Within ML-DFT (r2SCAN), the (0001) surface of CsFeMo2O8 in P-3m1 is found to have a surface formation energy of 0.22 J/m².